Estimates, from a fitted model

Columns: ML-estimated index of refraction; ML-estimated dielectric constant; ML-estimated Debye temperature [kelvin]
monoclinic Li2HfS3 (C2/c) | 2.5, 25, 310
Sc(VO3)3 | 2.0, 13, 370
Ta2CdO6 | 2.2, 36, 410
Li0.75Na0.25Cl | 1.6, 9, 370
Rb2PdPtCl8 | 1.9, 5.2, 150
VCNCl11 | 1.9, 4.3, 160
(NH4)2Cd2(TeO4)3 | 1.8, 9, 260
Li2CaSe2O8 | 1.6, 8, 380